Estimates for ideal, clean interfaces

| formula | theory | remark | result |
|---|---|---|---|
| Fd-3m YPt2(111) on R3m ZrCl2(0001) | ML-predicted r²SCAN+rVV10 | this method failed a lab check: work of separation | ideal work of separation (W_sep) 0.7 J m⁻² |
| P6/mmm YB₂(101̄1)/Fm3̄m NaCl(110) stack | ML-predicted r²SCAN+rVV10 | this method failed a lab check: work of separation | ideal work of separation (W_sep) 0.61 J m⁻² |
| Cmc2₁ MoP₂(111)/P6̄m2 NbN(101̄0) stack | ML-predicted r²SCAN+rVV10 | - | ideal work of separation (W_sep) 1.31 J m⁻² |
| Fm-3m Li2Te(111) on Pn-3m SiC2N4(111) | ML-predicted r²SCAN+rVV10 | - | ideal work of separation (W_sep) 0.79 J m⁻² |
| CuPd(110) on CeO₂(111) (fluorite structure) | ML-predicted r²SCAN+rVV10 | this method failed a lab check: a work of adhesion's change between two substrates | separation work 1.41 J m⁻² |
| Fm3̄m Co₂FeAl(110)/P4₂/mnm GeO₂(110) stack | ML-predicted r²SCAN+rVV10 | this method failed a lab check: work of separation | ideal work of separation (W_sep) 1.63 J m⁻² |
| P-3m1 ZrTe2(0001) on Fm-3m Pd(100) | ML-predicted r²SCAN+rVV10 | - | ideal work of separation (W_sep) 1.64 J m⁻² |
| P2₁/m TiS₃(101̄)/Fm3̄m Tl₂PtCl₆(110) stack | ML-predicted r²SCAN+rVV10 | - | ideal work of separation (W_sep) 0.3 J m⁻² |
| Fm-3m TiC(100) on Fm-3m CsH(110) | ML-predicted r²SCAN+rVV10 | this method failed a lab check: work of separation | ideal work of separation (W_sep) 0.44 J m⁻² |
| Pt(111) on MgO(001) (rock salt structure) | ML-predicted r²SCAN+rVV10 | this method failed a lab check: a work of adhesion's change between two substrates | separation work 1.07 J m⁻² |
| Ag(111) on HfSi₂(101) (C49 structure) | ML-predicted r²SCAN+rVV10 | this method has passed no lab check, and failed one on pairs that react | separation work 2.05 J m⁻² |
| F-43m InP(100) on Pnnm CaCl2(010) | ML-predicted r²SCAN+rVV10 | - | ideal work of separation (W_sep) 0.4 J m⁻² |
| Pnma IrSi(010)/P3̄m1 CaCd₂Sb₂(0001) stack | ML-predicted r²SCAN+rVV10 | this method failed a lab check: work of separation | ideal work of separation (W_sep) 1.39 J m⁻² |
| Ag(111) on BeO(101̄0) (wurtzite structure) | ML-predicted r²SCAN+rVV10 | this method failed a lab check: a work of adhesion's change between two substrates | separation work 0.56 J m⁻² |
| Pm-3m TbMg(100) on Pm-3m NdCd(110) | ML-predicted r²SCAN+rVV10 | - | ideal work of separation (W_sep) 1.96 J m⁻² |
| I4/mmm TiAl3(112) on P63mc GaN(11-20) | ML-predicted r²SCAN+rVV10 | this method failed a lab check: work of separation | ideal work of separation (W_sep) 2.65 J m⁻² |